* amorphous Ge$_{15}$S$_{40}$Se$_{45}$: ML-r2SCAN+rVV10 (remark: a learned potential made the glass) elastic modulus 11.4 GPa
* amorphous Ni35La25Nb21Pb19 oxide: ML-r2SCAN+rVV10 (remark: a learned potential made the glass) elastic modulus 66 GPa
* amorphous SnO$_{2}$-ZrO$_{2}$-In$_{2}$O$_{3}$-Ga$_{2}$O$_{3}$ (27.4 mol% ZrO$_{2}$, 9.1 mol% In$_{2}$O$_{3}$ and 5.1 mol% Ga$_{2}$O$_{3}$, balance SnO$_{2}$): ML-r2SCAN+rVV10 (remark: a learned potential made the glass) elastic modulus 127 GPa
* amorphous Cu58Nb29Sc6Zr7 oxide: ML-r2SCAN+rVV10 (remark: a learned potential made the glass) elastic modulus 83 GPa
* amorphous HfO$_{2}$-Al$_{2}$O$_{3}$-Ta$_{2}$O$_{5}$ (26.2 mol% Al$_{2}$O$_{3}$ and 15.6 mol% Ta$_{2}$O$_{5}$, balance HfO$_{2}$): ML-r2SCAN+rVV10 (remark: a learned potential made the glass) elastic modulus 138 GPa
* amorphous Ge22As22Te56: ML-r2SCAN+rVV10 (remark: a learned potential made the glass) elastic modulus 21.2 GPa
* amorphous B58C30H12 at 2.095 g/cm³: ML-r2SCAN+rVV10 (remark: a learned potential made the glass) elastic modulus 240 GPa
* amorphous C$_{0.79}$H$_{0.21}$ (mass density 2.310 g cm⁻³): ML-r2SCAN+rVV10 (remark: a learned potential made the glass) elastic modulus 293 GPa
* amorphous B$_{45}$Sc$_{20}$Ta$_{35}$: ML-r²SCAN (remark: a learned potential made the glass; the modulus is about 15% above a fully relaxed glass's) elastic modulus 193 GPa
* B$_{26}$Ca$_{21}$Fe$_{53}$ glass: ML-r²SCAN (remark: a learned potential made the glass; the modulus is about 15% above a fully relaxed glass's) elastic modulus 83 GPa
* amorphous ZnO-SnO$_{2}$-Bi$_{2}$O$_{3}$ (32.2 mol% SnO$_{2}$ and 11.1 mol% Bi$_{2}$O$_{3}$, balance ZnO): ML-r2SCAN+rVV10 (remark: a learned potential made the glass) elastic modulus 87 GPa
* amorphous In$_{2}$O$_{3}$-B$_{2}$O$_{3}$-Li$_{2}$O (30 mol% B$_{2}$O$_{3}$ and 24 mol% Li$_{2}$O, balance In$_{2}$O$_{3}$): ML-r2SCAN+rVV10 (remark: a learned potential made the glass) elastic modulus 85 GPa
* amorphous Al$_{0.75}$Hf$_{0.25}$O$_{x}$N$_{y}$ (N/(N+O) = 0.17): ML-r2SCAN+rVV10 (remark: a learned potential made the glass) elastic modulus 166 GPa
* amorphous Al$_{2}$O$_{3}$-B$_{2}$O$_{3}$-SiO$_{2}$ (30.5 mol% SiO$_{2}$ and 29.7 mol% B$_{2}$O$_{3}$, balance Al$_{2}$O$_{3}$): ML-r2SCAN+rVV10 (remark: a learned potential made the glass) elastic modulus 79 GPa
* amorphous Al$_{0.92}$B$_{0.08}$O$_{1.5}$: ML-r2SCAN+rVV10 (remark: a learned potential made the glass) elastic modulus 157 GPa
* amorphous La$_{0.62}$Zr$_{0.27}$Hf$_{0.11}$O$_{x}$N$_{y}$ (N/(N+O) = 0.5): ML-r2SCAN+rVV10 (remark: a learned potential made the glass) elastic modulus 88 GPa
* amorphous SiO$_{2}$-MgO-Bi$_{2}$O$_{3}$-SrO (28.9 mol% MgO, 15.6 mol% SrO and 11.1 mol% Bi$_{2}$O$_{3}$, balance SiO$_{2}$): ML-r2SCAN+rVV10 (remark: a learned potential made the glass) elastic modulus 72 GPa
* Ba$_{35}$W$_{65}$ glass: ML-r²SCAN (remark: a learned potential made the glass; the modulus is about 15% above a fully relaxed glass's) elastic modulus 37.3 GPa
* Bi$_{14}$Fe$_{55}$Si$_{10}$Ta$_{21}$ glass: ML-r²SCAN (remark: a learned potential made the glass; the modulus is about 15% above a fully relaxed glass's) elastic modulus 106 GPa
* amorphous Al66Ti20Ba14 oxide: ML-r2SCAN+rVV10 (remark: a learned potential made the glass) elastic modulus 107 GPa
* amorphous Si$_{0.61}$Al$_{0.39}$O$_{x}$N$_{y}$ (N/(N+O) = 0.27): ML-r2SCAN+rVV10 (remark: a learned potential made the glass) elastic modulus 137 GPa
* amorphous B$_{0.79}$Al$_{0.17}$Si$_{0.04}$O$_{x}$N$_{y}$ (N/(N+O) = 0.3): ML-r2SCAN+rVV10 (remark: a learned potential made the glass) elastic modulus 73 GPa
* amorphous Ti$_{0.88}$Sn$_{0.12}$O$_{2}$: ML-r2SCAN+rVV10 (remark: a learned potential made the glass) elastic modulus 124 GPa
* amorphous Ge59Sb10Te26Se5: ML-r2SCAN+rVV10 (remark: a learned potential made the glass) elastic modulus 42.0 GPa